1. glassy Mg–Si–Ti–O–N (23.6 at.% Mg, 17.4 at.% Si, 3.6 at.% Ti, 35.5 at.% O and 20 at.% N): ML-HSE06 hybrid DFT (remark: a learned potential made the glass) estimated electronic gap counting tail states 3.60 eV
2. orthorhombic Th$_{2}$Cu$_{3}$ [No. 63]: ML-r2SCAN meta-GGA estimated energy gap 0.00 eV
3. NbZnAg2Ge2Te7 [Cmmm]: ML-r2SCAN meta-GGA B$_{0}$ 49.8 GPa
4. Sr2MgB6O12 [P-3m1], Sr and Mg on each other's sites, charge: 0: ML-r2SCAN meta-GGA ΔE for site exchange of a nearby atom pair 2.27 eV
5. rhombohedral NbAl$_{2}$C$_{3}$ [No. 160]: ML-r2SCAN meta-GGA (remark: without LO-TO splitting) highest optical phonon frequency at Γ 861 cm⁻¹
6. interface of Ca$_{0.5}$Pb$_{0.5}$HfO$_{3}$ with LaScO$_{3}$ grown on KTa$_{0.25}$Nb$_{0.75}$O$_{3}$(001): an ML model of a dielectric-dependent hybrid + spin-orbit coupling (remark: this method failed a lab check) conduction-band edge of LaScO$_{3}$ above that of Ca$_{0.5}$Pb$_{0.5}$HfO$_{3}$ 0.81 eV
7. Ge(110) with an Ar(100) overlayer, lattice match 3: ML-r²SCAN+rVV10 (remark: this method failed a lab check) ideal work of separation 0.12 J m⁻²
8. VN(100)/single-layer BiOCl: ML-r²SCAN+rVV10 with HSE06 band edges (remark: this method failed a lab check) n-type Schottky barrier height -0.39 eV
9. Sr2ScHf2ON4 [R3m], (11-20) surface: ML-r²SCAN+rVV10 E$_{vac}$ − E$_{F}$ 2.42 eV
10. VZn2Ga [P4/mmm], (110) surface: ML-r2SCAN meta-GGA surface energy per unit area 1.77 J m⁻²
11. amorphous P33Ni42Zr25: ML-r2SCAN meta-GGA (remark: a learned potential made the glass) per-atom formation energy -0.85 eV per atom
12. CuSbO3F [R-3c]: ML-r²SCAN and HSE06 static dielectric constant ε$_{0}$ 7.7